Surrogate-model predictions for real and hypothetical materials (not first-principles results)

Calculations on Pd7InSb2As2 in I4/mmm with ML-r²SCAN yield a modulus of rigidity of 38.0 GPa.

With ML-r²SCAN, we obtain for Zr2Cu/N-terminated diamond (110) a specific interfacial energy of 3.88 J m⁻².

Calculations on the zircon-type ZrSiO4 (100)/rhombohedral RbHoS2 (0001) interface with ML-r²SCAN+rVV10 (remark: this method failed a lab check) yield a work of separation W_sep of 0.20 J m⁻².

Calculations on Fm-3m Pd(111) on R-3m Ba2PCl(10-14) with ML-r²SCAN+rVV10 with HSE06 band edges (remark: this method failed a lab check) yield a Φ_Bn of 0.63 eV.

With ML-r²SCAN with HSE06's shift, we obtain for amorphous Ga0.82Hf0.18O1.196N0.263 (remark: a learned potential made the glass; this method failed a lab check) a predicted Tauc optical gap of 3.45 eV.

Calculations on Ti5GeSb2 in I4/mcm with ML-r²SCAN yield a predicted VBM–CBM gap of 0.00 eV.

With ML-LDA, we obtain for the (100) surface of Y3Mg3N in Fd-3m an E_vac − E_F of 3.31 eV.

Calculations on Ca36CuN11Te18 in P321 with ML-HSEsol yield a predicted VBM–CBM gap of 1.23 eV.